DyRuSb3 [Pm-3m]; ML-DFT-r2SCAN; resistivity ρ at 300 K: 62 μΩ cm
LiBe2ScS4 [P2/m]; ML-DFT-r2SCAN; estimated E_gap: 1.49 eV
Cu2NiSn2Mo4O15 [Pmn21]; ML-r²SCAN+U; estimated E_gap: 0.86 eV
Co21Ge8Te61Se10 glass; ML-r²SCAN with HSE06's shift (remark: a learned potential made the glass; this method failed a lab check); estimated Tauc optical gap: 0.96 eV
amorphous Ge72Al28 oxide; ML-DFT-r2SCAN (remark: a learned potential made the glass); estimated bandgap with tail states: 3.62 eV
monolayer GaTe on ZrN(100); ML-r²SCAN+rVV10; unrelaxed separation energy per unit area: 1.00 J/m^2
Au(001) on Ca-ended CaTiO3(010) (orthorhombic perovskite structure); ML-r²SCAN+rVV10 (remark: this method failed a lab check); W_sep: 0.85 J/m^2
GeAs2Se5 [P2], neutral vacant selenium site (Va(Se)), in the selenium-rich limit; ML-r²SCAN+rVV10; formation energy: 0.94 eV
junction between strontium hafnate and Ba0.5Pb0.5SnO3 on a (001) Sr0.5Ca0.5HfO3 substrate; an ML model of a dielectric-dependent hybrid with spin–orbit coupling (remark: this method failed a lab check); VBM of SrHfO3 relative to Ba0.5Pb0.5SnO3: -0.46 eV
GdPb2In [Fm-3m], (110) surface; an ML model of the study of adsorption in HSE06 (starting from r²SCAN's structures); DFT-HSE06 adsorption energy of atomic hydrogen: 0.12 eV
LiLu5Fe12Ge12 [Cmmm]; ML-DFT-r2SCAN; formation energy: -0.35 eV per atom
LaNiPdGa2 [P4/nmm]; ML-DFT-r2SCAN; estimated E_gap: 0.00 eV